ML-r2SCAN with HSE06 band edges predicts that Lu_Ga in GaLu5O9 [P-1] (in the growth regime where the defect forms most readily) (remark: further charges may be stable) has a defect formation energy at mid-gap of 0.94 eV.

an ML model of the study of a defect (r2SCAN, against HSE06's band edges) gives Ge_As in AlMgAsTe [Pca21] (remark: further charges may be stable) an energy of formation of the defect with the Fermi energy at the gap centre, in the growth limit that favours it of 0.74 eV.

ML-r2SCAN+rVV10 with HSE06 band edges gives N_Se in RbBSe3 [P21/c] (in the growth regime where the defect forms most readily) (remark: further charges may be stable) a defect formation energy at mid-gap of 2.58 eV.

ML-r2SCAN+rVV10 with HSE06 band edges predicts that Va_In in InAgTeSe [Pna21] (in the growth regime where the defect forms most readily) (remark: further charges may be stable) has a defect formation energy at mid-gap of 1.91 eV.

ML-r2SCAN+rVV10 with HSE06 band edges predicts that Ge_S in Al2Ag2Te3S [C2] (in the growth regime where the defect forms most readily) (remark: further charges may be stable) has a defect formation energy at mid-gap of 1.54 eV.

ML-r2SCAN with HSE06 band edges predicts that P_Se in ScSe2 [C2/m] (in the growth regime where the defect forms most readily) (remark: further charges may be stable) has a defect formation energy at mid-gap of 1.94 eV.

ML-r2SCAN+rVV10 with HSE06 band edges predicts that Tl_Mg in BeMgTeSe [R3m] (in the growth regime where the defect forms most readily) (remark: further charges may be stable) has a defect formation energy at mid-gap of 0.89 eV.

ML-r2SCAN with HSE06 band edges gives O_S in Zn4CdSe4S [Imm2] (in the growth regime where the defect forms most readily) (remark: further charges may be stable) a defect formation energy at mid-gap of 0.65 eV.

ML-r2SCAN with HSE06 band edges predicts that Gd_Ba in PdBa2N2 [I4/mmm] (in the growth regime where the defect forms most readily) (remark: further charges may be stable) has a defect formation energy at mid-gap of 0.21 eV.

an ML model of the study of a defect (r2SCAN+rVV10, against HSE06's band edges, with one trapped carrier's self-interaction removed) gives Dy on Sr's site in Sr2PBr [R-3m] (remark: further charges may be stable) an energy of formation of the defect with the Fermi energy at the gap centre, in the growth limit that favours it of 0.09 eV.

ML-r2SCAN with HSE06 band edges gives N_Sr in Ca4SrIN3 [P63/mmc] (in the growth regime where the defect forms most readily) (remark: further charges may be stable) a defect formation energy at mid-gap of 3.56 eV.

ML-r2SCAN with HSE06 band edges gives S on F's site in Rb2PdF6 [Fm-3m] (in the growth that favours it most) (remark: further charges may be stable) a defect formation energy at mid-gap of 2.29 eV.

ML-r2SCAN with HSE06 band edges predicts that Ga on Bi's site in AgBi2GaS5 [Cmc21] (in the growth that favours it most) (remark: further charges may be stable) has a defect formation energy at mid-gap of 1.28 eV.

ML-r2SCAN+rVV10 with HSE06 band edges gives Tm_Cd in Cd2HgTe2Se [Cmc21] (in the growth regime where the defect forms most readily) (remark: further charges may be stable) a defect formation energy at mid-gap of 0.91 eV.

ML-r2SCAN with HSE06 band edges gives N_Al in aluminium nitride (AlN) [I-43d] (in the growth regime where the defect forms most readily) (remark: further charges may be stable) a defect formation energy at mid-gap of 8.67 eV.

ML-r2SCAN with HSE06 band edges gives interstitial S in Na2InTiS4 [P2/m] (in the growth that favours it most) (remark: further charges may be stable) a defect formation energy at mid-gap of 1.43 eV.

an ML model of the study of a defect (r2SCAN+rVV10, against HSE06's band edges) predicts that H_i in AlCu3GeS5 [P1] (remark: further charges may be stable) has an energy of formation of the defect with the Fermi energy at the gap centre, in the growth limit that favours it of 1.80 eV.

ML-r2SCAN with HSE06 band edges predicts that Ir_As in boron monoarsenide (BAs) [P63mc] (in the growth regime where the defect forms most readily) (remark: further charges may be stable) has a defect formation energy at mid-gap of 3.41 eV.

an ML model of the study of a defect (r2SCAN+rVV10, against HSE06's band edges) predicts that H_i in Bi3SbTe6 [P21/m] (remark: further charges may be stable) has an energy of formation of the defect with the Fermi energy at the gap centre, in the growth limit that favours it of 1.28 eV.

ML-r2SCAN+rVV10 with HSE06 band edges gives Tc_Bi in BiMgSr2Sb [Cmc21] (in the growth regime where the defect forms most readily) (remark: further charges may be stable) a defect formation energy at mid-gap of 2.24 eV.

ML-r2SCAN+rVV10 with HSE06 band edges predicts that Sb_Sn in SnCuLa3Se7 [P63] (in the growth regime where the defect forms most readily) (remark: further charges may be stable) has a defect formation energy at mid-gap of 0.57 eV.

ML-r2SCAN with HSE06 band edges gives Li_Sr in Al2Sr3P4 [C2/c] (in the growth regime where the defect forms most readily) (remark: further charges may be stable) a defect formation energy at mid-gap of 0.54 eV.

ML-r2SCAN with HSE06 band edges predicts that Cl_i in In4Bi2S9 [P21/m] (in the growth regime where the defect forms most readily) (remark: further charges may be stable) has a defect formation energy at mid-gap of 1.33 eV.

ML-r2SCAN with HSE06 band edges gives Tm vacancy in Ba2TmSbO6 [Fm-3m] (in the growth that favours it most) (remark: further charges may be stable) a defect formation energy at mid-gap of -0.12 eV.

ML-r2SCAN with HSE06 band edges gives O_S in InBi2AgS5 [Cmc21] (in the growth regime where the defect forms most readily) (remark: further charges may be stable) a defect formation energy at mid-gap of 0.73 eV.

ML-r2SCAN with HSE06 band edges predicts that Va_Al in AlIn2CuO5 [P-6m2] (in the growth regime where the defect forms most readily) (remark: further charges may be stable) has a defect formation energy at mid-gap of 3.42 eV.

an ML model of the study of a defect (r2SCAN, against HSE06's band edges, with one trapped carrier's self-interaction removed) predicts that Cu on Al's site in AlNbO4 [C2/m] (remark: further charges may be stable) has an energy of formation of the defect with the Fermi energy at the gap centre, in the growth limit that favours it of 1.10 eV.

ML-r2SCAN with HSE06 band edges predicts that Cu_i in ZnMg2P2 [P3m1] (in the growth regime where the defect forms most readily) (remark: further charges may be stable) has a defect formation energy at mid-gap of 1.11 eV.

ML-r2SCAN+rVV10 with HSE06 band edges predicts that N_Cl in Pb3Te2Cl2 [C2/m] (in the growth regime where the defect forms most readily) (remark: further charges may be stable) has a defect formation energy at mid-gap of 2.42 eV.

ML-r2SCAN with HSE06 band edges predicts that H_i in GaHg2AgS4 [Pmn21] (in the growth regime where the defect forms most readily) (remark: further charges may be stable) has a defect formation energy at mid-gap of 0.63 eV.

ML-r2SCAN with HSE06 band edges predicts that F_O in titanium(IV) oxide (TiO2) [C2/m] (in the growth regime where the defect forms most readily) (remark: further charges may be stable) has a defect formation energy at mid-gap of -1.46 eV.

ML-r2SCAN with HSE06 band edges predicts that Zr on Bi's site in Bi12SnO20 [I23] (in the growth that favours it most) (remark: further charges may be stable) has a defect formation energy at mid-gap of 0.83 eV.